SrScInO4 in Pmc21 by ML-r2SCAN+U => estimated bandgap energy 3.59 eV